Formula  Symmetry  Case  Functional  Remark  Result
SrTh2F6  Immm  (0 1 0) face  ML-r2SCAN  -  E_vac − E_F 2.33 eV
Hf2MnCr10As4P6  Pmm2  -  ML-r2SCAN  -  ΔH_f -0.60 eV atom⁻¹
Dy3NS3  Pnma  -  ML-r2SCAN  without LO-TO splitting  highest Γ-point phonon frequency 618 cm^-1
ZrSiSe/1L MoSSe (S side down)  -  -  ML-r²SCAN+rVV10  -  ideal work of separation (unrelaxed) 0.30 J/m2
Ca3CuAl3  C2/m  -  ML-r2SCAN  -  predicted band-gap energy 0.00 eV
CaCd2As2  P-3m1  Cd_i, at the allowed chemical potentials that minimize its formation energy  ML-r²SCAN with HSE06 band edges  further charges may be stable  formation energy ΔE_f with the Fermi level at the center of the bandgap 1.85 eV
MgNb2As3  P63/mcm  -  ML-r2SCAN  -  elastic shear modulus 69 GPa
KEuYO3  C2/m  (2 0 1) face, from the bulk band edges  ML-HSE06  -  ionisation energy 2.49 eV
elemental iron (Fe)  Im-3m  dilute limit of Sc doping  ML-r2SCAN  -  dissolution energy from the elemental solute 0.58 eV
ZnSeTe (Te content 75%)/CdSe interface, strained to Ge (110)  -  -  ML-HSE06 + SOC  this method failed a lab check  CBM of CdSe relative to ZnSe0.25Te0.75 -1.08 eV
K3CeAc2Se6  C2/m  -  ML-r²SCAN+rVV10  -  electron effective mass m* 25.7 m_e
trizinc diarsenate (Zn3(AsO4)2)  P-1  -  ML-r²SCAN and HSE06  -  static relative permittivity 9.5